interface of GaP0.5625As0.4375 with AlP0.625As0.375, coherently strained to (001)-oriented Al0.3125Ga0.6875As by ML-HSE06 + SOC (remark: this method failed a lab check) → electron barrier from the first layer into the second -0.4 eV
film of Ca3Au on AlGaN2(0001) by ML-r²SCAN → interface energy 0.6 J/m²
AgGaSnTe4 in I-4 by ML-r2SCAN and r2SCAN+rVV10 → electronic permittivity 11
Ca3Ga2As4 in Cc by ML-r2SCAN, quasi-harmonic to first order → mean linear thermal expansion at 300 K by r2SCAN 14 10⁻⁶/K
glassy Al-Si-Y-O-N (cation ratio Al:Si:Y = 65:29:6, N/(N+O) = 0.24) by ML-r²SCAN (remark: a learned potential made the glass) → formation energy -2.6 eV/atom
Pb2TeO2(PO4)2 in P-1 by ML-r²SCAN → electronic permittivity by r2SCAN 3.6
glassy Nb-Sr-O-N (cation ratio Nb:Sr = 87:13, N/(N+O) = 0.18) by ML-r²SCAN (remark: a learned potential made the glass) → formation energy -2.3 eV/atom
amorphous Fe65Te35 oxide by ML-r2SCAN+rVV10 (remark: a learned potential made the glass) → Young's modulus 65 GPa